Estimates, from a fitted model

# ML-estimated atomic volume Ω [Å³]
tribarium diantimonide (Ba3Sb2) = 42.0
strontium titanium iridium oxide (Sr3TiIrO7) = 13.16
B2CSe3NF11 = 15.28
Dy3Ti3O10F = 11.66
Nb2In2GeS6 (Cc) = 21.9
rubidium niobium bromide (Rb2NbBr6) = 33.0
CsZnSiF7 = 14.94
O12F12CdI2N6 = 14.56
strontium yttrium iron oxide (SrYFe2O5) (P4/mmm) = 12.39
PrAl3As2H6O14 = 9.43
zinc lithium strontium oxide (Zn2LiSr3O6) = 13.79
HoAuMg intermetallic = 22.1
Cd0.92Zn0.08HgSe4C4N4 = 22.0
barium cesium iron fluoride (Ba2CsFe2F11) = 16.57
AsBi5O10 = 15.67
cesium lanthanum platinum selenide (Cs2LaPt3Se6) = 29.1